Estimates, from a fitted model

Columns: ML-estimated atomic volume [Å³]; ML-estimated Young's modulus [GPa]; ML-estimated highest optical mode frequency [cm^-1]; ML-estimated coefficient of linear thermal expansion [10⁻⁶ K⁻¹]; ML-estimated thermal conductivity [W/(m K)]
Rb5Ta2S4Br9, 32.2, 16.8, 389, 35, 0.455
SrZn3CrGaO7, 12.72, 118, 729, 7.4, 2.51
Sr3K6Ta2O11, 16.68, 93, 682, 17, 1.57